Surrogate-model predictions

TiAl(110) grown on Pt2Si(112) by estimated r²SCAN+rVV10 → work of separation 3.5 J/m2
Ca2Al2O5(010) grown on IrF3(01-12) by estimated r²SCAN+rVV10 → work of separation 2.6 J/m2
Fm-3m ZrN(100) on P-3m1 BaMg2Sb2(0001) by estimated r²SCAN+rVV10 (remark: this method failed a lab check: work of separation) → work of separation 1 J/m2
Y4C5(010) grown on RbHoO2(10-14) by estimated r²SCAN+rVV10 (remark: this method failed a lab check: work of separation) → work of separation 1.5 J/m2
Cu2S(100) grown on InS(010) by estimated r²SCAN+rVV10 → work of separation 0.6 J/m2
Zr(10-11) grown on Ag2F(01-11) by estimated r²SCAN+rVV10 → work of separation 3.4 J/m2
BaMoO3(111) grown on InGaN2(010) [wurtzite (10-10)] by estimated r²SCAN+rVV10 (remark: this method failed a lab check: work of separation) → work of separation 2.7 J/m2
Pm-3m LaSn3(111) on Pnma HfSi(001) by estimated r²SCAN+rVV10 → work of separation 1.8 J/m2